These calculated values have been blurred a little, so none is exact.

Approximate r²SCAN predicts the ΔE relative to the closest pair (lowest found, q = +2, d = 3.65 Å) for Cl on O's site next to Ti on Ga's site in beta-Ga2O3 (C2/m) to be about -0.4 eV.
The approximate r²SCAN functional places the energy of the substitutional solute deep inside the Si region, relative to the primary interface site for substitutional Ge on the Si site at the GaP/Si(001) interface (1.69×10¹⁴ per cm²) at about 0.04 eV.
Question: For a N-for-O substitution paired with a Ca-for-Y substitution in bixbyite Y₂O₃, what is the E_bind for neutral defects (positive = bound) in approximate HSE? Answer: about 1.45 eV.
Note on monolayer h-BN on Mg(10-10): Wad (unrelaxed) with approximate r²SCAN+rVV10 is about 0.07 J/m2.
For reference, the approximate r²SCAN ε(+/0) − Ev for a W-for-Hf substitution paired with a La-for-Zr substitution in HfZrO₄ (Pc, no. 7, an ordered alloy) is about 2.5 eV.
Modelling interstitial Cu at the Al₀.₂₅Ga₀.₇₅As/GaAs(001) interface (1.56×10¹⁴ per cm²) with approximate HSE, one finds that the E(interstitial at interface) − E(main interface site) is about -0.1 eV.
With approximate HSE06 with spin–orbit coupling, the n-SBH change for the C-doped a-Ni₀.₅₀Si₀.₅₀/Si contact (sample 3, dopant on Si site 1 in plane 1, with 4 Si neighbors) is -0.12 eV.
This section concerns interstitial Cu in alpha-Al₂O₃ (remark: the host may rearrange around Cu_i(-1)), whose Ec − ε(+/−) in approximate HSE is about 1.04 eV.
What does approximate HSE give for the metastable ε(+/0) − Ev of N on O's site next to interstitial H in theta-Al2O3 (C2/m)? about 0.5 eV.
The short answer is that the approximate r²SCAN ε(3+/2+) − Ev for a missing Zr atom paired with a missing O atom in zircon (ZrSiO₄) (remark: the host may rearrange around v_O–v_Zr(+3); v_O–v_Zr(+3) may not be converged; the host may rearrange around v_O–v_Zr(+2); v_O–v_Zr(+2) may not be converged) is about -0.52 eV.
Within the approximate r²SCAN approximation, the grain-boundary segregation free energy ΔG_seg for iridium containing dissolved zirconium at 750 kelvin takes the value about -0.8 eV.
Method: approximate r²SCAN; property: grain-boundary segregation free energy ΔG_seg; structure: tungsten containing dissolved lead at 650 kelvin; value: about -2.39 eV.
The approximate r²SCAN with HSE06 band edges data give the barrier height ΦBp for a largely disordered NiPb/Al₂O₃ gate stack, with 2 interfacial O atoms per nm² (remark: a learned potential made the glass; doubtful) as 3.1 eV.
Using approximate r²SCAN, we find that the energy to transfer the dopant from the Si₀.₅Ge₀.₅ interior to the interface for Mg_Ge or Mg_Si at the Si₀.₅Ge₀.₅/Si(111) interface (1.95×10¹⁴ per cm²) (remark: the alloy is an ordered stand-in) is about 0.0 eV.
Question: For a Nb-for-Hf substitution paired with a F-for-O substitution in monoclinic HfO₂ (P2₁/c, no. 14) (remark: some electrons of F_O–Nb_Hf(-3) may be the host's own), what is the metastable ε(2−/3−) − Ev in approximate r²SCAN? Answer: about 4.1 eV.
